{"formula": "cubic Sc6Ga2O(111) surface", "sg": "Fm-3m", "xc": "ML-r2SCAN", "S adsorption energy (r2SCAN) [eV]": -3.9}